# Machine-learning estimates (not calculations)

Within ML-r2SCAN meta-GGA, Nb2O5 (C2/c) (temp. 300 K) is found to have a lattice component of thermal conductivity (κ_l) of 7.1 W m-1 K-1.